Approximate values from a learned model for known or invented materials (not simulated directly)

Task: estimate the ML-r²SCAN+rVV10 result for NdCsP4O12 (No. 4).
Answer: electron effective mass 0.5 m₀

Task: estimate the ML-r2SCAN result for ScNbPt2Sb2 (Pmn21).
Answer: electron effective mass 0.8 m₀